Machine-learning estimates, not calculations

{"formula": "rock-salt titanium carbide", "case": "diffusion of the Ge_C-V_C complex", "xc": "ML-r²SCAN", "migration barrier [eV]": 4.81}